* NiPd2Pt2 (R-3m): ML-DFT-r2SCAN estimated bandgap 0.00 eV
* ordered In0.5Ga0.5Te0.5S0.5 (Cc): ML-DFT-HSE06 high-frequency dielectric constant ε∞ 8.3
* CdNi3S4 (P-43m), Cd_i diffusion, ion charge: 2, path: the easiest: ML-HSE06 on a learned potential's paths migration energy 0.34 eV
* SrPdSc2O6 (P63/mcm): ML-r²SCAN and HSE06 low-frequency dielectric constant 13.1
* melt-quenched amorphous yttrium aluminum boron oxide (Y0.73Al0.18B0.09O1.5): ML-r²SCAN with HSE06's shift (remark: a learned potential made the glass; this method failed a lab check) estimated optical band gap (Tauc) 5.52 eV
* a-SiO2/(Al,Zr)Ox/a-HfO2 (interlayer with Al:Zr = 50:50 and 10.9×10¹⁴ cations cm⁻²): ML-DFT-r2SCAN (remark: a learned potential made the glass; this method failed a lab check; the HfO2 is largely crystalline) threshold voltage shift ΔVth 0.038 V
* Zn2SeS (I212121), at 300 K: ML-DFT-r2SCAN isotopically pure lattice thermal conductivity 16.6 W m-1 K-1
* Tm (Fm-3m), (111) surface: ML-DFT-r2SCAN WF 3.52 eV
* BaAgNbSe4 (P21/m): ML-r²SCAN+rVV10 electron effective mass m* 1.67 m_e
* Ba2ZrAu2 (P-1): ML-DFT-r2SCAN bulk modulus 33.4 GPa
* Al2Ir2O7 (I-4m2): ML-DFT-r2SCAN room-temperature resistivity 55 micro-ohm cm
* Hf3Cu5 (P-1): ML-DFT-r2SCAN estimated bandgap 0.00 eV